Estimates, from a fitted model

# ML-estimated band gap [eV]; ML-estimated shear modulus [GPa]
Al<sub>0.9</sub>In<sub>0.1</sub>N, 4.96 115
EuCd<sub>2</sub>Sb<sub>1.75</sub>As<sub>0.25</sub>, 0.51 22.4
Cd<sub>3</sub>IPS<sub>4</sub>, 2.67 15.3
Br<sub>4</sub>CaO<sub>12</sub>Pd, 2.27 14.0
LiMgP<sub>0.73</sub>V<sub>0.27</sub>O<sub>4</sub>, 3.72 58
Cd<sub>0.98</sub>Ga<sub>0.02</sub>S, 2.46 17.5
AsCs<sub>3</sub>P<sub>3</sub>S<sub>9</sub>, 2.52 6.7
Ge<sub>0.98</sub>Zr<sub>0.02</sub>O<sub>2</sub>, 4.81 62
LiClO<sub>3</sub> (lithium chlorate), 8.09 15.5
HoFe0.7Cr0.3O3, 1.92 84
NdTe<sub>2</sub>Tl, 0.96 18.5
GeK<sub>2</sub>Te<sub>3</sub>, 1.15 7.1
Zn<sub>0.7</sub>S<sub>0.55</sub>Ga<sub>0.45</sub>P<sub>0.3</sub>, 2.32 37.2
Ba<sub>0.94</sub>Pb<sub>0.06</sub>RhF<sub>6</sub>, 2.21 21.6
Ga6O, 0.92 37.8
In1.99Cu0.02Se2.98, 1.65 14.0
Ba<sub>2</sub>Mg<sub>2</sub>OSb<sub>2</sub>, 0.91 29.9
Cu<sub>3</sub>NbTe<sub>3.9</sub>Se<sub>0.1</sub>, 1.37 22.2
Bi<sub>2</sub>In<sub>4</sub>O<sub>9</sub>, 2.55 52
Ag<sub>2</sub>Gd<sub>2</sub>S<sub>9</sub>Sb<sub>2</sub>, 1.49 21.0
CsI<sub>0.8</sub>Ga<sub>0.2</sub>, 2.79 6.3
Ag<sub>12</sub>As<sub>4</sub>S<sub>13</sub>, 2.05 7.6
CuGaSe<sub>4</sub>Sn, 1.27 22.4
Sn<sub>2</sub>SbS<sub>1.1</sub>Se<sub>0.9</sub>I<sub>3</sub>, 1.56 10.2